non-crystalline 65ZnO·27WO3·8GeO2 / ML-r²SCAN+rVV10 (remark: a learned potential made the glass) / dens.: 5.89 g/cm^3
amorphous Fe65La26Si9 oxide / ML-r²SCAN+rVV10 (remark: a learned potential made the glass) / dens.: 5.33 g/cm^3
non-crystalline 57.5TeO2·32ZrO2·10.5Ga2O3 / ML-r²SCAN+rVV10 (remark: a learned potential made the glass) / dens.: 5.26 g/cm^3
amorphous Si87Ir8Sr5 oxynitride with 23% N / ML-r²SCAN+rVV10 (remark: a learned potential made the glass) / dens.: 2.97 g/cm^3
non-crystalline 71HfO2·19ZrO2·10SrO / ML-r²SCAN+rVV10 (remark: a learned potential made the glass) / dens.: 8.17 g/cm^3
non-crystalline 75.8GeO2·18Al2O3·6.2In2O3 / ML-r²SCAN+rVV10 (remark: a learned potential made the glass) / dens.: 4.15 g/cm^3
non-crystalline Ni58B24P18 / ML-r2SCAN meta-GGA (remark: a learned potential made the glass) / dens.: 6.97 g/cm^3
non-crystalline Si64As36 / ML-r²SCAN+rVV10 (remark: a learned potential made the glass) / dens.: 3.70 g/cm^3
non-crystalline 23.4Al2O3·31.7SiO2·30.3GeO2·14.5B2O3 / ML-r²SCAN+rVV10 (remark: a learned potential made the glass) / dens.: 2.80 g/cm^3
non-crystalline 73MgO·27GeO2 / ML-r²SCAN+rVV10 (remark: a learned potential made the glass) / dens.: 3.64 g/cm^3
amorphous Sb23In12Se49Te16 / ML-r²SCAN+rVV10 (remark: a learned potential made the glass) / dens.: 5.42 g/cm^3
non-crystalline 44HfO2·43PbO·13SiO2 / ML-r²SCAN+rVV10 (remark: a learned potential made the glass) / dens.: 8.07 g/cm^3
amorphous Si72Al19Ca9 oxynitride with 10% N / ML-r²SCAN+rVV10 (remark: a learned potential made the glass) / dens.: 2.52 g/cm^3
non-crystalline Si0.46Zr0.39B0.15O1.15N0.517 / ML-r²SCAN+rVV10 (remark: a learned potential made the glass) / dens.: 3.75 g/cm^3
non-crystalline 87.6SiO2·6.2Sc2O3·6.2B2O3 / ML-r²SCAN+rVV10 (remark: a learned potential made the glass) / dens.: 2.31 g/cm^3
non-crystalline 41TiO2·39SiO2·20GeO2 / ML-r²SCAN+rVV10 (remark: a learned potential made the glass) / dens.: 3.05 g/cm^3